Machine-learning estimates, not calculations

crystal; space group; case; method; remark; result
HfO₂; Pca2₁; pair made of beryllium in an interstitial position and potassium incorporated on the hafnium sublattice; estimated HSE06; shallow levels aren't counted; transition level (-1/+1) above Ev 1.28 eV
HfO₄Zr; Pc; pair made of tantalum incorporated on the hafnium sublattice and a hafnium-on-zirconium antisite, atomically ordered alloy; ML-predicted HSE06; shallow levels aren't counted; transition level (-5/-4) above Ev 5.51 eV